Estimates for ideal, clean interfaces

Crystal & Theory & Remark & Interfacial work of separation [J/m^2] \\
\hline
MoP(10-10) (P-6m2) on a MgBe$_{2}$N$_{2}$(10-11) (P-3m1) substrate & estimated r2SCAN+rVV10 & this method failed a lab check: work of separation & 0.73 \\
Al(110) (Fm-3m) on a ZrRh$_{3}$(111) (Pm-3m) substrate & estimated r2SCAN+rVV10 & - & 4.12 \\
CuAl$_{2}$(110) (I4/mcm) on a PaAs(100) (Fm-3m) substrate & estimated r2SCAN+rVV10 & - & 1.85 \\
PtAl(110) (P2$_{1}$3) on a KI(110) (Fm-3m) substrate & estimated r2SCAN+rVV10 & this method failed a lab check: work of separation & 0.61 \\
Ag$_{2}$F(01-11) (P-3m1) on a Ta$_{2}$Si(101) (I4/mcm) substrate & estimated r2SCAN+rVV10 & - & 2.5 \\
AuI(001) (P4$_{2}$/ncm) on a MgO(100) (Fm-3m) substrate & estimated r2SCAN+rVV10 & - & 0.3 \\
NiGe(011) (Pnma) on a SrMg$_{2}$As$_{2}$(10-11) (P-3m1) substrate & estimated r2SCAN+rVV10 & this method failed a lab check: work of separation & 1.1 \\
NdZn(111) (Pm-3m) on a NbPd$_{3}$(101) (I4/mmm) substrate & estimated r2SCAN+rVV10 & - & 3.62 \\
Gd$_{2}$BiO$_{2}$(103) (I4/mmm) on a Zr$_{2}$Si(101) (I4/mcm) substrate & estimated r2SCAN+rVV10 & - & 2.16 \\
TaN(100) (Fm-3m) on an YCuS$_{2}$(100) (Pnma) substrate & estimated r2SCAN+rVV10 & this method failed a lab check: work of separation & 0.95 \\
TiNb$_{3}$O$_{6}$(10-11) (R-3) on a CuInO$_{2}$(11-20) (R-3m) substrate & estimated r2SCAN+rVV10 & - & 1.3 \\
Mo$_{3}$Si(100) (Pm-3n) on a NiGe(001) (Pnma) substrate & estimated r2SCAN+rVV10 & - & 3.48 \\
I4/mcm Ta5Si3(110) on R-3m HgIn(01-12) & estimated r2SCAN+rVV10 & - & 2.53 \\
Pt3Sn(111) on Mo2C(101) (ζ-Fe2N structure) & estimated r2SCAN+rVV10 & this method has passed no lab check, and failed one on pairs that react & 3.58 \\
Fm-3m Pt(110) on P63/mmc Li3As(10-10) & estimated r2SCAN+rVV10 & this method failed a lab check: work of separation & 2.68 \\
HfB$_{12}$(100) (Fm-3m) on a HfSi$_{2}$(010) (Cmcm) substrate & estimated r2SCAN+rVV10 & - & 4.42 \\
LaZn(100) (Pm-3m) on a Mg$_{4}$Nb$_{2}$O$_{9}$(0001) (P-3c1) substrate & estimated r2SCAN+rVV10 & this method failed a lab check: work of separation & 1.38 \\
Al(001) on V-ended V2AlC(0001) (211 MAX structure) & estimated r2SCAN+rVV10 & this method has passed no lab check, and failed one on pairs that react & 4.26 \\
ZrMo$_{2}$(110) (Fd-3m) on a SrAg$_{5}$(11-21) (P6/mmm) substrate & estimated r2SCAN+rVV10 & - & 2.61 \\
Ta(110) (Im-3m) on a KI(100) (Fm-3m) substrate & estimated r2SCAN+rVV10 & this method failed a lab check: work of separation & 0.42 \\
P63/mmc Cr2AlC(0001) on P-3m1 CaZn2As2(0001) & estimated r2SCAN+rVV10 & this method failed a lab check: work of separation & 2.62 \\
SnSe(100) (Pnma) on a LiZnP(110) (F-43m) substrate & estimated r2SCAN+rVV10 & - & 0.54 \\
YSF(0001) (P6$_{3}$/mmc) on a CaF$_{2}$(110) (Fm-3m) substrate & estimated r2SCAN+rVV10 & - & 1.26 \\
LuMg(100) (Pm-3m) on an Al(111) (Fm-3m) substrate & estimated r2SCAN+rVV10 & - & 2.59 \\